Values estimated by a neural network for possibly hypothetical materials (not calculations).

Calculations on the interface between Lu3Hf and amorphous Al2O3 with ML-r²SCAN (remark: a learned potential made the glass; this method failed a lab check) yield an effective work function of the metal on the dielectric of 3.41 eV.

With ML-r²SCAN, we obtain for the interface between Fe3Mn and amorphous Al2O3 (remark: a learned potential made the glass; this method failed a lab check) an effective work function of the metal on the dielectric of 4.35 eV.